ML-r2SCAN predicts that FrReO4 (space group P2/c) has a volume per atom of 22 Å³ per atom. ML-r2SCAN+rVV10 gives Ba16InPt6Rh (space group R-3m) a hyperbolic bandwidth of 0.00 eV. ML-r2SCAN+rVV10 shifted to the HSE06 gap predicts that C27H27ClO4 (space group P1) has a real part of the refractive index for E ∥ c at 589 nm of 1.8. ML-r2SCAN and r2SCAN+rVV10 gives BaMgZn14Po8Te8 (space group Pm) a refractive index of 3.0. ML-r2SCAN with spin–orbit coupling predicts that LiBi(CN2)2 (space group P21/m) has a spin-splitting parameter α of the conduction band of 0.000 eV Å. ML-r2SCAN shifted to the HSE06 gap predicts that YBMoS2O4 (space group P-1) has a Δn at 589 nm of 0.7. ML-r2SCAN predicts that strontium diphosphate (space group C2/m) has a theoretical density of 3.5 g/cc. ML-r2SCAN predicts that Ta4Ni3Ir (space group P4/mmm) has a cohesive energy of 6.9 eV per atom.